Values estimated by a neural network for known or invented materials (not calculations).

triclinic Fe5NiO9 (P-1, No. 2)
functional: ML-r²SCAN+U and HSE06
optical reflectivity at photon energies below E_g: 0.190

tetragonal Gd2LiH3Cl4 (P4_2/nbc, No. 133)
functional: ML-r²SCAN and HSE06
optical reflectivity at photon energies below E_g: 0.103

triclinic MgSr5S6 (P1, No. 1)
functional: ML-HSE06
optical reflectivity at photon energies below E_g: 0.123

cubic BiDyCa2O6 (Fm-3m, No. 225)
functional: ML-HSE06
optical reflectivity at photon energies below E_g: 0.106

monoclinic GaCa2PO6 (C2/m, No. 12)
functional: ML-r2SCAN
optical reflectivity at photon energies below E_g: 0.096

tetragonal MnPrAsO (P4/nmm, No. 129)
functional: ML-r²SCAN and HSE06
optical reflectivity at photon energies below E_g: 0.228

Sr3CaPdO6 (R-3c)
functional: ML-r2SCAN
optical reflectivity at photon energies below E_g: 0.131

CsCrZnTe3 (I4)
functional: ML-HSE06
optical reflectivity at photon energies below E_g: 0.232